Estimates from a network trained on simulations (not first-principles results).

[ML-r²SCAN with HSE06 band edges] PtBi/Si (001) Schottky junction, with segregated Ge (remark: this method failed a lab check): electron injection barrier = 0.7 eV